Rough figures, taken from calculations and perturbed at random

| crystal | system | functional | complex binding energy for total charge -1 [eV] |
|---|---|---|---|
| m-HfO2 | Ba substituting for Hf with one Sn atom in place of a host Hf atom as its nearest neighbour | approximate HSE06 | 0.46 |